Compound	Theory	Remark	n-type SBH [eV]
Ru(10-10)/1L BiOCl contact	ML-r2SCAN+rVV10 with HSE06 band edges	this method failed a lab check	-0.29